Sr6ScGa(LuO3)6 in R-3, O vacancy / ML-DD-RSH-CAM (remark: further charges may be stable) / (0/1-) charge transition level above the VBM: 6.35 eV
Cu2BeSiSe4 in I-42m, tetragonal, Al on the Si site / ML-r2SCAN with HSE06 band edges (remark: further charges may be stable) / (0/1-) charge transition level above the VBM: 0.07 eV
Li3SbTe4 in P2/c, monoclinic, Li vacancy / ML-DFT-HSE06 (remark: further charges may be stable) / (0/1-) charge transition level above the VBM: 0.07 eV
Zn8TeSe7 in F-43m, Li on Zn's site / ML-r2SCAN with HSE06 band edges (remark: further charges may be stable) / (0/1-) charge transition level above the VBM: 0.12 eV
germanium diselenide in Fdd2, orthorhombic, Ga on the Ge site / ML-DFT-HSE06 (remark: further charges may be stable) / (0/1-) charge transition level above the VBM: 0.56 eV
ZnGa2TiO6 in R3, rhombohedral, Mg on the Ga site / ML-r2SCAN with HSE06 band edges (remark: further charges may be stable) / (0/1-) charge transition level above the VBM: 0.78 eV
Sr3WN4 in Pmn21, Ru on W's site / ML-DFT-HSE06 (remark: further charges may be stable) / (0/1-) charge transition level above the VBM: 1.82 eV
tin selenide in Pnma, orthorhombic, In on the Sn site / ML-r2SCAN+rVV10 with HSE06 band edges (remark: further charges may be stable) / (0/1-) charge transition level above the VBM: 0.25 eV
V2W2O11 in P-1, triclinic, N on the O site / ML-r2SCAN with HSE06 band edges (remark: further charges may be stable) / (0/1-) charge transition level above the VBM: 1.68 eV
ReI2 in P21/m, Re vacancy / ML-r2SCAN+rVV10 with HSE06 band edges (remark: further charges may be stable) / (0/1-) charge transition level above the VBM: 0.66 eV
MgCd2Se2Te in Cmc21, orthorhombic, N on the Se site / ML-DFT-HSE06 (remark: further charges may be stable) / (0/1-) charge transition level above the VBM: 0.26 eV
YMg3AsP2 in Pnma, orthorhombic, P vacancy / ML-DD-RSH-CAM (remark: further charges may be stable) / (0/1-) charge transition level above the VBM: 1.54 eV
BiGaIr2S6 in P21/m, monoclinic, vanadium on the Ir site / ML-r2SCAN with HSE06 band edges (remark: further charges may be stable) / (0/1-) charge transition level above the VBM: 0.93 eV
K3IF8 in I4/mmm, S on F's site / ML-DFT-HSE06 (remark: further charges may be stable) / (0/1-) charge transition level above the VBM: 3.17 eV
MgSn(BO3)2 in R-3, Al on B's site / ML-DFT-HSE06 (remark: further charges may be stable) / (0/1-) charge transition level above the VBM: 5.63 eV
ordered Mg0.5Hg0.25Cd0.25Se in I-42m, tetragonal, Li on the Hg site / ML-r2SCAN+rVV10 with HSE06 band edges (remark: further charges may be stable) / (0/1-) charge transition level above the VBM: 0.36 eV
SrSiTeO6 in P312, trigonal, Sb on the Te site / ML-r2SCAN with HSE06 band edges (remark: further charges may be stable) / (0/1-) charge transition level above the VBM: 1.78 eV
calcium pentafluoroaluminate in C2/c, monoclinic, Co on the Al site / ML-DFT-HSE06 (remark: further charges may be stable) / (0/1-) charge transition level above the VBM: 4.15 eV
rocksaline MgMoN2, Li on the Mg site / ML-r2SCAN with HSE06 band edges (remark: further charges may be stable) / (0/1-) charge transition level above the VBM: 0.01 eV
ScGe3N3 in P63/mmc, hexagonal, Sc vacancy / ML-DFT-HSE06 (remark: further charges may be stable) / (0/1-) charge transition level above the VBM: 0.09 eV
AlS in P63/mmc, S vacancy / ML-DD-RSH-CAM (remark: further charges may be stable) / (0/1-) charge transition level above the VBM: 2.33 eV
In5B3S12 in R3m, rhombohedral, N on the S site / ML-DD-RSH-CAM (remark: further charges may be stable) / (0/1-) charge transition level above the VBM: 0.92 eV
bismuth vanadate in I41/a, tetragonal, Au on the vanadium site / ML-r2SCAN with HSE06 band edges (remark: further charges may be stable) / (0/1-) charge transition level above the VBM: 1.21 eV
ZnCN2 in P63/mmc, interstitial N / ML-r2SCAN with HSE06 band edges (remark: further charges may be stable) / (0/1-) charge transition level above the VBM: 1.55 eV
lanthanum oxyorthosilicate in C2/c, monoclinic, Al on the Si site / ML-r2SCAN with HSE06 band edges (remark: further charges may be stable) / (0/1-) charge transition level above the VBM: 1.16 eV
NbAlCd3C2O10 in P-1, interstitial Nb / ML-DD-RSH-CAM (remark: further charges may be stable) / (0/1-) charge transition level above the VBM: 4.45 eV
LaPS4 in I41/acd, tetragonal, Ca on the La site / ML-r2SCAN+rVV10 with HSE06 band edges (remark: further charges may be stable) / (0/1-) charge transition level above the VBM: 0.82 eV
Rb4Th2(P2Se6)3 in P-1, triclinic, N on the Se site / ML-r2SCAN+rVV10 with HSE06 band edges (remark: further charges may be stable) / (0/1-) charge transition level above the VBM: 0.63 eV
Cs2CaH4 in I4/mmm, tetragonal, Ca-on-Cs antisite / ML-DD-RSH-CAM (remark: further charges may be stable) / (0/1-) charge transition level above the VBM: 5.23 eV
In2P2O7 in P21/c, monoclinic, Al on the P site / ML-DD-RSH-CAM (remark: further charges may be stable) / (0/1-) charge transition level above the VBM: 2.07 eV
Ge2Te5Pd3O20 in P21, monoclinic, Sb on the O site / ML-r2SCAN with HSE06 band edges (remark: further charges may be stable) / (0/1-) charge transition level above the VBM: 2.09 eV
Ag2ZnSiS4 in Pmn21, Li on Zn's site / ML-DFT-HSE06 (remark: further charges may be stable) / (0/1-) charge transition level above the VBM: 0.12 eV